Learned estimates of DFT results for materials that may not exist (not calculations):

When dilute-limit Co incorporation in Zn (zinc) (Im-3m) is calculated with ML-DFT (r2SCAN), the enthalpy of dissolution of the solute from its elemental form is 0.3 eV.
We ran ML-DFT (r2SCAN) on Co on InGaP2(110) and found that its interfacial energy is 1.3 J/m^2.
When the (012) surface of CaBe5P4 (P2/m) (from the bulk band edges) is calculated with ML-hybrid DFT (HSE06), the E_vac − E_VBM is 4.4 eV.
We ran ML-hybrid DFT (HSE06) on Bi2U2MgY3Rb2Se7 (P4mm) and found that its predicted band gap Eg is 0.0 eV.
When Rh2Sn on AlN(10-10) is calculated with ML-r2SCAN with HSE06 band edges (remark: this method failed a lab check), the Schottky barrier height for electrons is 3.2 eV.
When Sr2NbSb3O12 (Pbcn) (at 300 K) is calculated with ML-DFT (r2SCAN), the isotopically pure lattice thermal conductivity is 2.8 W/m-K.
We ran ML-DFT (r2SCAN) on amorphous Al85Ca15 oxide (remark: a learned potential made the glass) and found that its static dielectric constant is 9.
We ran ML-r2SCAN+rVV10 on the (100) face of SbAsSe3 (C2) and found that its E_vac − E_VBM is 5.4 eV.
When InIrNiHf (F-43m) is calculated with ML-DFT (r2SCAN), the predicted band gap Eg is 0.0 eV.
When NiB36N36 (C2/m) is calculated with ML-hybrid DFT (HSE06), the predicted band gap Eg is 3.0 eV.
When Mg2Ti6Mn3CdO21 (Cmcm) is calculated with ML-DFT (r2SCAN), the predicted band gap Eg is 2.0 eV.
We ran ML-DFT (r2SCAN) on Zn3Al3Nb42Ta3Ba (P4/mmm) and found that its Drude plasma frequency is 3.7 eV.
When Al3Pd8Ni4P (P4/mmm) is calculated with ML-DFT (r2SCAN), the G-modulus is 72 GPa.
We ran ML-r2SCAN with hybrid band edges on the a-BO0.33N0.78/GaP insulator-semiconductor interface (remark: a learned potential made the glass; this method failed a lab check) and found that its conduction-band offset ΔEc (barrier for electrons) is 2.8 eV.
When a δ-NbN(100)/Be2C(111) stack is calculated with ML-r2SCAN+rVV10 with HSE06 band edges (remark: this method failed a lab check), the Schottky barrier height for electrons is 1.1 eV.
We ran ML-DFT (r2SCAN) on the (112) face of PdNi3Co4 (P4/mmm) and found that its surface energy γ is 2.1 J/m^2.
When Pd2LaCaAs2 (P-3m1) is calculated with ML-DFT (r2SCAN), the Drude plasma frequency is 3.6 eV.
When the (100) face of PtRhCr (I4mm) is calculated with ML-DFT (r2SCAN), the electron work function is 4.4 eV.
We ran ML-r2SCAN+rVV10 on the (100) face of In2Al2SbAs3 (P1) and found that its surface energy γ is 0.8 J/m^2.
We ran ML-r2SCAN+rVV10 with HSE06 band edges on a HfC(100)/AlN(10-10) stack (remark: this method failed a lab check) and found that its Schottky barrier height for electrons is 3.1 eV.
We ran ML-r2SCAN+rVV10 on Cu2ZnSiTe4(110) on top of WP2(111) (remark: this method failed a lab check) and found that its work per unit area to separate the interface into two free surfaces is 1.2 J/m^2.
When Zn0.0625Mg0.9375S/Al0.375Ga0.625As, strained to GaAs (001) is calculated with ML-HSE06 + spin-orbit coupling (remark: this method failed a lab check), the valence-band offset (first layer minus the second layer) is -2.3 eV.
When a-S0.56Si0.3Ge0.14 is calculated with ML-r2SCAN+D3 (remark: a learned potential made the glass), the predicted Eg excluding tail states is 2.3 eV.
When amorphous Ge57S38Te5 is calculated with ML-DFT (r2SCAN) (remark: a learned potential made the glass), the static dielectric constant is 21.